Approximate values: calculated results with some random noise added.

Note on c-BN (001) with a Ti3Ir overlayer (remark: this method failed its lab check): hole barrier with approximate r2SCAN with HSE06 band edges is 3.0 eV.
For a CaFI/MoSe2 heterobilayer, the electron barrier from the lower sheet into the upper at the approximate r2SCAN+rVV10 with HSE06 band edges level of theory is 1.7 eV.
Approximate HSE06 | Sn diffusing interstitially in TiO2 (I41/amd, anatase, q = +4) (remark: In r2SCAN a form with the displaced host atom further from the guest, or the host further rearranged, lies up to 0.2 eV below the lowest compact form) | migration barrier (in all three dimensions) | about 1.03 eV
For Be in place of Ga or In at the interface of In0.5Ga0.5P on GaAs(001) (1.56×10¹⁴ per cm²), approximate HSE06 gives the partition energy (inside In0.5Ga0.5P less inside GaAs) as about 0.14 eV.
As for the C-C pair (C_N–C_N) in BN (F-43m), the transition level above valence band (+1/0) with approximate HSE06 comes out at about 0.26 eV.
Method: approximate HSE06; property: binding energy (positive if they attract) (Cl_O(+1) + Ti_Ga(0) → Cl_O–Ti_Ga(+1)); structure: Cl on O's site next to Ti on Ga's site in beta-Ga2O3 (C2/m); value: about 0.26 eV.
For an In-vacancy complex (V_Ge–In_Ge) in diamond-cubic Ge, approximate r2SCAN gives the transition level above valence band (-2/-3) as 0.58 eV.
Our approximate r2SCAN estimate of the metastable transition level above valence band (+1/0) for the vacancy-S pair (V_P–S_P) in zinc-blende GaP (remark: the host may rearrange around S_P–v_P(0); S_P–v_P can rearrange into a lower defect) is 0.00 eV.
Result for substitutional Mg on Ge or Si sites at the Si0.5Ge0.5/Si(111) interface (areal density 1.95 × 10¹⁴ cm⁻²) (remark: the alloy is an ordered stand-in), approximate HSE06 level, energy relative to the main interface site (in place of Si, in the interior of Si0.5Ge0.5): -0.05 eV.
Using approximate HSE06, we find that the binding energy (positive if they attract) (between neutral defects) for the Si-F pair (Si_Zr–F_O) in m-ZrO2 is 1.26 eV.
We consider cubic Au (111) on tetragonal Mo5Ge3 (110), for which the approximate r2SCAN+rVV10 work of separation is 2.8 J/m².
The approximate HSE06 prediction for the binding energy (positive if they attract) (between neutral defects) of the H-Sr pair (H_i–Sr_La) in A-type La2O3 is 5.14 eV.
